Estimated by a model fitted to DFT

Task: estimate the estimated r²SCAN+rVV10 result for R-3 Y6WO12(01-12) on R-3m RbTmS2(10-11).
Answer: W_sep 1.06 J/m²

Task: estimate the estimated r²SCAN+rVV10 result for rutile-type RuO2(101)/orthorhombic InGaN2(100) [wurtzite (11-20)] (remark: this method failed a lab check: work of separation).
Answer: W_sep 1.81 J/m²

Task: estimate the estimated r²SCAN+rVV10 result for Pnma CaTiO3(100) on P21/m ZrSe3(001).
Answer: W_sep 0.38 J/m²

Task: estimate the estimated r²SCAN+rVV10 result for the Pb(001)–Li3PO4(110) interface (remark: this method failed a lab check: a work of adhesion's change between two substrates).
Answer: W_sep 0.29 J/m²

Task: estimate the estimated r²SCAN+rVV10 result for P4/mmm TiAlN2(110) [rock salt (100)] on Fm-3m Li2Se(110) (remark: this method failed a lab check: work of separation).
Answer: W_sep 0.56 J/m²

Task: estimate the estimated r²SCAN+rVV10 result for WC-type ZrTe(10-10)/cubic PtSn2(111).
Answer: W_sep 0.6 J/m²

Q: What does estimated r²SCAN+rVV10 give for cubic NbO(100)/trigonal SrZn2As2(10-11) (remark: this method failed a lab check: work of separation)?
A: The W_sep is 1.25 J/m².

Task: estimate the estimated r²SCAN+rVV10 result for hexagonal MoC(10-10)/tetragonal Nb5Se4(110).
Answer: W_sep 2.09 J/m²